ML estimates for real and hypothetical materials:

We ran ML-DFT-HSE06 on Mg2VCl6 [C2/m] and found that its estimated band gap is 4.5 eV.
When Cr3O32Pa6Pb4PdTc2 [Cmmm] is calculated with ML-DFT-HSE06, the estimated band gap is 1.2 eV.
When CIn4N4Si [Cmc21] is calculated with ML-DFT-HSE06, the estimated band gap is 1.4 eV.
When Ga4InN5 [I-4m2] is calculated with an ML model of an optimally tuned hybrid with spin-orbit coupling, the estimated band gap is 2.3 eV.